{"compound": "orthorhombic Ta3BTeS8", "space_group": "Cmm2", "method": "ML-HSE06 hybrid DFT", "predicted energy gap [eV]": 0.69}